1. CoB4N2H4Cl2 (space group #65): ML-HSE high-frequency dielectric constant 3.20
2. RbPaSe2S (space group #123): ML-HSE high-frequency dielectric constant 7.22
3. Na3TlH4S4O16 (space group #5): ML-HSE high-frequency dielectric constant 2.37
4. neodymium oxytelluride (Nd2O2Te) (space group #139): ML-r²SCAN high-frequency dielectric constant 6.27
5. Rb4TiCd2Pd2O10 (space group #2): ML-r²SCAN electronic dielectric permittivity ε_el (r2SCAN meta-GGA) 4.42
6. LaMgGaS4 (space group #74): ML-HSE high-frequency dielectric constant 5.59
7. magnesium metastannate (MgSnO3) (space group #74): ML-r²SCAN high-frequency dielectric constant 3.56
8. Bi2SCl4 (space group #46): ML-r²SCAN and HSE06 high-frequency dielectric constant 4.93
9. Y20Ge5Se14S21 (space group Cm): ML-HSE high-frequency dielectric constant 7.00
10. HgSnS2 (space group #186): ML-r²SCANh high-frequency dielectric constant 8.6
11. BaLu2Te4 (space group #62): ML-HSE high-frequency dielectric constant 7.38
12. EuHfF7 (space group P21): ML-HSE high-frequency dielectric constant 2.12